Properties predicted by machine learning

With ML-r²SCAN, we obtain for ThZr5 (Cmmm, #65) a width of hyperbolic range of 0.000 eV.
With ML-r²SCAN+rVV10, we obtain for SeIn5Bi2 (Pbam, #55) a width of hyperbolic range of 0.000 eV.